ML-DFT (r2SCAN) gives BaCoRuSi2 (I-4m2) a 13 component of the elastic stiffness tensor in Voigt notation of 41 GPa. ML-DFT (r2SCAN) gives Ba3La9GeAu3N2 (R-3m) a 13 component of the elastic stiffness tensor in Voigt notation of 24 GPa. ML-DFT (r2SCAN) predicts that Hf(CO3)2 (P21/c) has a 13 component of the elastic stiffness tensor in Voigt notation of 31 GPa. ML-r²SCAN+rVV10 predicts that PtS2(S2) (C2/m) has a 13 component of the elastic stiffness tensor in Voigt notation of 15 GPa. ML-r²SCAN+rVV10 gives In2SnBaTe4 (P2/m) a 13 component of the elastic stiffness tensor in Voigt notation of 32 GPa. ML-r²SCAN+rVV10 predicts that ZnPt3O8 (R-3m) has a 13 component of the elastic stiffness tensor in Voigt notation of 36 GPa. ML-DFT (r2SCAN) gives Eu2ZnGe2 (P4/mbm) a 13 component of the elastic stiffness tensor in Voigt notation of 39 GPa. ML-DFT (r2SCAN) predicts that PdCuSn4 (I4/mcm) has a 13 component of the elastic stiffness tensor in Voigt notation of 60 GPa. ML-r²SCAN+rVV10 predicts that BaCa2Sb2 (P-3m1) has a 13 component of the elastic stiffness tensor in Voigt notation of 22 GPa. ML-DFT (r2SCAN) gives Cu3NiTe4 (I-42m) a 13 component of the elastic stiffness tensor in Voigt notation of 57 GPa. ML-r²SCAN+rVV10 and r²SCAN predicts that MoO2F2 (Pmma) has a 13 component of the elastic stiffness tensor in Voigt notation of 12 GPa. ML-DFT (r2SCAN) predicts that BaAg5In2 (Immm) has a 13 component of the elastic stiffness tensor in Voigt notation of 46 GPa. ML-DFT (r2SCAN) predicts that CaCoC2 (Amm2) has a 13 component of the elastic stiffness tensor in Voigt notation of 61 GPa. ML-DFT (r2SCAN) predicts that BaCaAu (C2/m) has a 13 component of the elastic stiffness tensor in Voigt notation of 15 GPa. ML-r²SCAN+rVV10 predicts that Zn2Sr3CaTe6 (C2/m) has a 13 component of the elastic stiffness tensor in Voigt notation of 23 GPa. ML-DFT (r2SCAN) predicts that ZrNbCAs (P-3m1) has a 13 component of the elastic stiffness tensor in Voigt notation of 132 GPa.